Machine-learning estimates, not calculations

Formula  Symmetry  System  Theory  Remark  Result
Hf0.5Zr0.5O2 in hafnia's polar orthorhombic form, with Hf and Zr in alternate (001) planes  -  Ti on the Zr site beside Ag on the Hf site  surrogate HSE06  shallow levels aren't counted  transition level for +1/0 relative to the VBM 0.61 eV
tetragonal ZrO2  -  W atom at an interstitial site in charge state +4  ML-estimated r2SCAN  -  long-range migration barrier 2.21 eV
diamond (C)  -  extra, interstitial Fe atom paired with interstitial O  estimated HSE06  -  binding energy with the Fermi level at mid-gap 1.68 eV
monoclinic HfO2  -  Te substituting for O paired with a Co_i interstitial  estimated HSE06  shallow levels aren't counted  ε(+8/+7) − E_V 0.37 eV
2H-WSe2  P63/mmc  Ba substituting for W directly beside Li occupying one W site  ML-predicted HSE06  shallow levels aren't counted  +1/0 thermodynamic level (from VBM) 0.11 eV
wurtzite ZnO  P63mc  N on O's site next to Te on O's site  ML-predicted HSE06  -  binding energy evaluated at mid-gap 0.39 eV
InGaZnO4  P2/m  1NN complex of Zr at a site normally held by Zn with As occupying one Ga site, an ordered alloy  ML-HSE06  -  energy gain upon As_Ga(0) + Zr_Zn(+2) → As_Ga–Zr_Zn(+2) 0.3 eV
α-Al2O3  -  Be occupying one Al site paired with Fe on the Al sublattice at nearest-neighbour distance  estimated HSE06  shallow levels aren't counted  0/-1 ionization level above the VBM 1.71 eV
α-quartz SiO2  -  complex of an extra C atom between lattice sites and an extra O atom between lattice sites at nearest-neighbour separation  ML-predicted HSE06  shallow levels aren't counted  transition level above valence band (-1/-2) 6.48 eV
quartz-type GeO2  -  interstitial F beside La substituting for Ge  ML-HSE06  shallow levels aren't counted  ε(-1/-2) − E_V 2.9 eV
wurtzite gallium nitride  -  complex formed by interstitial Ni and interstitial vanadium  estimated DFT-HSE06  -  pairing energy (energy cost of separating the pair) for Ni_{i}⁰ + vanadium_{i}²⁺ -> (Ni_{i}-vanadium_{i})²⁺ 0.44 eV
bixbyite In2O3  Ia-3  interstitial N next to interstitial vanadium (V, which isn't a vacancy)  surrogate hybrid DFT (HSE06)  -  E_bind (Fermi level in the middle of the gap, positive = bound) 0.61 eV
zinc-blende GaSb  -  interstitial Ti with charge +4  surrogate r2SCAN  -  activation energy for migration 1.47 eV
anatase TiO2  I41/amd  Ag on Ti's site next to interstitial F  ML-estimated HSE06  shallow levels aren't counted  +1/0 level, VBM-referenced 0.64 eV
rock-salt MgO  -  nearest-neighbor pair of a N_i interstitial and Zn in place of one Mg atom  ML-estimated HSE06  -  binding energy of the pair in charge state +1 0.56 eV
sphalerite ZnTe  -  C-on-Zn substitution paired with an interstitial F atom at nearest-neighbour distance  ML-HSE06  -  energy released by the reaction C_Zn(+2) + F_i(-1) → C_Zn–F_i(+1) 1.14 eV
c-Si  -  Te on the Si sublattice with O on the Si sublattice as its nearest neighbour  surrogate HSE06  -  pair binding energy at total charge +1 2.38 eV
3C-SiC  -  Cl on the C sublattice as a nearest neighbour of Sc on the C sublattice  ML-HSE06  -  binding energy (positive if they attract) (Fermi level at the valence band's top) -0.96 eV
monoclinic Ga2O3  -  W on Ga's site next to interstitial Ni  ML-predicted HSE06  shallow levels aren't counted  +1/0 ionization level above the VBM 3.42 eV
zinc-blende ZnSe  -  interstitially diffusing Sn in charge state 0  ML-HSE06  -  hopping barrier for long-range diffusion 0.83 eV
hexagonal BN  -  O_N-Ti_B pair  ML-predicted HSE06  shallow levels aren't counted  ε(+2/+1) referenced to the valence band edge 0.98 eV
zinc-blende GaAs  -  substitutional P on the As site as a nearest neighbour of the Ni_Ga substitutional defect  ML-predicted HSE06  -  complex binding energy, Ni_Ga(-1) + P_As(0) → Ni_Ga–P_As(-1) 0.07 eV
2H-MoS2  P63/mmc  nearest-neighbor pair of a P_S substitution and substitutional B on the Mo sublattice  ML-estimated HSE06  -  charge-conserving binding energy for B_Mo(-2) + P_S(-1) → B_Mo–P_S(-3) -0.44 eV
CdTe  F-43m  C migration by the interstitial mechanism, zinc-blende, charge +2  surrogate r2SCAN  -  activation energy for migration 0.77 eV